{"compound": "Pd(111) on NbB(111) (CrB structure)", "method": "ML-r2SCAN+rVV10", "remark": "this method failed a lab check", "adhesion work (no more than twice the surface energy of the metal) [J/m2]": 3.69}
{"compound": "TiN(001) on B-ended TaB2(0001) (aluminium diboride structure)", "method": "ML-r2SCAN+rVV10", "remark": "this method failed a lab check", "adhesion work (no more than twice the surface energy of the metal) [J/m2]": 1.93}
{"compound": "Zn(0001) on SrO(001) (rock salt structure)", "method": "ML-r2SCAN+rVV10", "remark": "this method failed a lab check", "adhesion work (no more than twice the surface energy of the metal) [J/m2]": 0.81}
{"compound": "Cu₃Au(111) deposited on InTaO₄(1̄11) (wolframite structure)", "method": "ML-r2SCAN+rVV10", "remark": "this method failed a lab check", "adhesion work (no more than twice the surface energy of the metal) [J/m2]": 1.07}
{"compound": "Be(0001) on IrSi(011) (MnP structure)", "method": "ML-r2SCAN+rVV10", "remark": "this method failed a lab check", "adhesion work (no more than twice the surface energy of the metal) [J/m2]": 2.86}
{"compound": "Cu₃Au(111) deposited on VSi-terminated V₃Si(001) (A15 structure)", "method": "ML-r2SCAN+rVV10", "remark": "this method failed a lab check", "adhesion work (no more than twice the surface energy of the metal) [J/m2]": 3.30}
{"compound": "Au(111) on Nb2O5(100) (B-type pentoxide structure)", "method": "ML-r2SCAN+rVV10", "remark": "this method failed a lab check", "adhesion work (no more than twice the surface energy of the metal) [J/m2]": 0.55}
{"compound": "Rh(111) deposited on Ta₃N₅(011) (pseudobrookite structure)", "method": "ML-r2SCAN+rVV10", "remark": "this method failed a lab check", "adhesion work (no more than twice the surface energy of the metal) [J/m2]": 2.07}
{"compound": "Pb(111) deposited on N-terminated TaN(101̄2) (tungsten carbide structure)", "method": "ML-r2SCAN+rVV10", "remark": "this method failed a lab check", "adhesion work (no more than twice the surface energy of the metal) [J/m2]": 0.91}
{"compound": "Al(111) deposited on Zr-terminated ZrB₂(0001) (aluminium diboride structure)", "method": "ML-r2SCAN+rVV10", "remark": "this method failed a lab check", "adhesion work (no more than twice the surface energy of the metal) [J/m2]": 2.08}
{"compound": "Cu3Au(111) on VC(001) (rock salt structure)", "method": "ML-r2SCAN+rVV10", "remark": "this method failed a lab check", "adhesion work (no more than twice the surface energy of the metal) [J/m2]": 2.14}
{"compound": "Al₃Sc(111) deposited on TaN(101̄1) (ε-TaN structure)", "method": "ML-r2SCAN+rVV10", "remark": "this method failed a lab check", "adhesion work (no more than twice the surface energy of the metal) [J/m2]": 2.68}
{"compound": "Ce(111) deposited on ZnTiO₃(0001) (ilmenite structure)", "method": "ML-r2SCAN+rVV10", "remark": "this method failed a lab check", "adhesion work (no more than twice the surface energy of the metal) [J/m2]": 2.06}
{"compound": "Sb(0001) deposited on Ta₂O₅(111) (B-type pentoxide structure)", "method": "ML-r2SCAN+rVV10", "remark": "this method failed a lab check", "adhesion work (no more than twice the surface energy of the metal) [J/m2]": 0.308}
{"compound": "Rh(001) deposited on MoO₂(010) (tugarinovite structure)", "method": "ML-r2SCAN+rVV10", "remark": "this method failed a lab check", "adhesion work (no more than twice the surface energy of the metal) [J/m2]": 2.29}
{"compound": "La(111) deposited on IrSi(011) (MnP structure)", "method": "ML-r2SCAN+rVV10", "remark": "this method failed a lab check", "adhesion work (no more than twice the surface energy of the metal) [J/m2]": 1.71}